Estimated by a model fitted to DFT

Compound, Space group, Case, Functional, Result
monoclinic HfO2, P21/c, Cd on Hf's site next to interstitial N, surrogate hybrid DFT (HSE06), pairing energy (positive = bound) for Cd_Hf (q = -2) + N_i (q = -1) ⇌ (Cd_Hf–N_i) (q = -3) -0.2 eV
diamond cubic Si, -, Al-Ag pair (Al_Si–Ag_Si), ML-estimated hybrid DFT (HSE06), pairing energy (positive = bound) for Ag_Si (q = +1) + Al_Si (q = -1) ⇌ (Ag_Si–Al_Si) (q = 0) 1.21 eV